Surrogate-model predictions

Q: What does ML-predicted r²SCAN+rVV10 give for hexagonal Ho(0001) on orthorhombic Mo$_{2}$C(101)?
A: The work per unit area to separate the interface into two free surfaces is 4.1 J/m².